Rough figures, taken from calculations and perturbed at random.

We report the approximate HSE06 hybrid DFT binding energy Eb (neutral defects, positive = bound) for a Si–Si defect pair (Si_{Hf}–Si_{Hf}) in HfO2 (Pca21, orthorhombic) as about 1.1 eV.
The entry for monolayer CdPSe3 stacked on monolayer In2Se3-oct records the approximate r2SCAN+rVV10 with HSE06 band edges band offset CBM(CdPSe3) − CBM(In2Se3-oct) as 0.99 eV.
The approximate HSE06 with spin–orbit coupling prediction for the change in n-type Schottky barrier height of substitutional P on Si site 10 (7 Ni and 2 Si neighbors) in the film of the amorphous Ni0.50Si0.50/Si contact (sample 3) is 0.04 eV.
The approximate r2SCAN with hybrid band edges number for the ΔEv (barrier for holes) of a-Zr0.9Al0.1O1.95/GaN (remark: a learned potential made the glass) is about 1.93 eV.
Next is the Na interstitial at the interface between the Ge layer and the underlying Si0.25Ge0.75(001) (1.59×10¹⁴ per cm²) (remark: the alloy is an ordered stand-in), where approximate r2SCAN meta-GGA puts the segregation energy from bulk Ge at about 0.0 eV.
In approximate r2SCAN meta-GGA, the binding energy Eb (In_{Ga}^{×} + Li_{i}^{•} → (In_{Ga}-Li_{i})^{•}, positive = bound) associated with an In–Li defect pair (In_{Ga}–Li_{i}) in zinc-blende GaAs is 0.16 eV.
Applied to an As–As defect pair (As_{Si}–As_{Si}) in zinc-blende Si0.5Ge0.5 (F-43m, cubic, an ordered alloy) (remark: As_Si–As_Si can rearrange into a lower defect), approximate HSE06 hybrid DFT gives the binding energy Eb (neutral defects, positive = bound) as about -0.17 eV.
